{"compound": "GaAlSe2", "space_group": "C2/m", "system": "temperature: 300", "method": "ML-r2SCAN+rVV10", "mean lattice thermal conductivity with one isotope of each element at 300 K by the Boltzmann equation in r2SCAN [W/(m K)]": 7.5}
{"compound": "Ba3SbYO3", "space_group": "P63/mmc", "system": "at 300 K", "method": "ML-r2SCAN+rVV10", "isotopically pure lattice thermal conductivity [W/(m K)]": 2.40}
{"compound": "Cu2ZnSnSe2S2", "space_group": "Pmn2_1", "system": "at a temperature of 300 K", "method": "ML-r2SCAN", "isotopically pure lattice thermal conductivity [W/(m K)]": 6.8}
{"compound": "Mg2BeTeS2", "space_group": "P-4", "method": "ML-r2SCAN+rVV10", "mean lattice thermal conductivity with one isotope of each element at 300 K by the Boltzmann equation in r2SCAN [W/(m K)]": 13.3}
{"compound": "NiVSi2O7", "space_group": "P1", "system": "at 300 K", "method": "ML-r2SCAN+U", "isotopically pure lattice thermal conductivity [W/(m K)]": 7.0}
{"compound": "BaRuV2O8", "space_group": "P-3", "system": "at a temperature of 300 K", "method": "ML-r2SCAN", "isotopically pure lattice thermal conductivity [W/(m K)]": 1.85}
{"compound": "PuTaO4", "space_group": "P-1", "system": "at a temperature of 300 K", "method": "ML-r2SCAN+U", "isotopically pure lattice thermal conductivity [W/(m K)]": 4.1}
{"compound": "Sc2ZrO5", "space_group": "Cmcm", "method": "ML-r2SCAN", "mean lattice thermal conductivity with one isotope of each element at 300 K by the Boltzmann equation in r2SCAN [W/(m K)]": 11.9}
{"compound": "SrGa2Bi6O13", "space_group": "P-6m2", "system": "at 300 K", "method": "ML-r2SCAN", "isotopically pure lattice thermal conductivity [W/(m K)]": 1.57}
{"compound": "GdTiO3Cl", "space_group": "C2/m", "system": "temperature: 300", "method": "ML-r2SCAN", "mean lattice thermal conductivity with one isotope of each element at 300 K by the Boltzmann equation in r2SCAN [W/(m K)]": 3.03}
{"compound": "NiMn2Mo3(PO4)6", "space_group": "R3", "system": "at a temperature of 300 K", "method": "ML-r2SCAN+U", "isotopically pure lattice thermal conductivity [W/(m K)]": 1.84}
{"compound": "NaMnAsO4", "space_group": "C2", "system": "at a temperature of 300 K", "method": "ML-r2SCAN+U", "isotopically pure lattice thermal conductivity [W/(m K)]": 1.95}
{"compound": "BiYTeO6", "space_group": "P-31c", "method": "ML-r2SCAN", "mean lattice thermal conductivity with one isotope of each element at 300 K by the Boltzmann equation in r2SCAN [W/(m K)]": 3.23}
{"compound": "BaMg3Ti7Ru7O32", "space_group": "C2/c", "system": "at 300 K", "method": "ML-r2SCAN+U", "isotopically pure lattice thermal conductivity [W/(m K)]": 4.9}
{"compound": "SrCa2CdF8", "space_group": "Pmmm", "system": "at a temperature of 300 K", "method": "ML-r2SCAN", "isotopically pure lattice thermal conductivity [W/(m K)]": 3.7}
{"compound": "Te2Se2O3", "space_group": "P-62c", "system": "temperature: 300", "method": "ML-r2SCAN", "mean lattice thermal conductivity with one isotope of each element at 300 K by the Boltzmann equation in r2SCAN [W/(m K)]": 1.25}
{"compound": "Li2O5", "space_group": "Pnma", "system": "at 300 K", "method": "ML-r2SCAN", "isotopically pure lattice thermal conductivity [W/(m K)]": 2.19}
{"compound": "CaSnS2", "space_group": "P2_1/m", "system": "at a temperature of 300 K", "method": "ML-r2SCAN+rVV10", "isotopically pure lattice thermal conductivity [W/(m K)]": 2.15}
{"compound": "Ce6SiGeS8", "space_group": "P1", "system": "at 300 K", "method": "ML-r2SCAN+rVV10", "isotopically pure lattice thermal conductivity [W/(m K)]": 1.80}
{"compound": "Be4CdAs2P6", "space_group": "P1", "system": "at 300 K", "method": "ML-r2SCAN", "isotopically pure lattice thermal conductivity [W/(m K)]": 15.4}
{"compound": "Ba4Sr6Mg2Hg3Sb10", "space_group": "Cmc2_1", "system": "at a temperature of 300 K", "method": "ML-r2SCAN", "isotopically pure lattice thermal conductivity [W/(m K)]": 0.71}
{"compound": "Ag2Ga2Te3Se", "space_group": "C2", "system": "at a temperature of 300 K", "method": "ML-r2SCAN+rVV10", "isotopically pure lattice thermal conductivity [W/(m K)]": 0.99}
{"compound": "Sr3GaN3", "space_group": "Cmce", "system": "at 300 K", "method": "ML-r2SCAN", "isotopically pure lattice thermal conductivity [W/(m K)]": 3.14}
{"compound": "Yb4Gd2Pb3Se2Cl2O18", "space_group": "R3", "system": "at a temperature of 300 K", "method": "ML-r2SCAN", "isotopically pure lattice thermal conductivity [W/(m K)]": 1.10}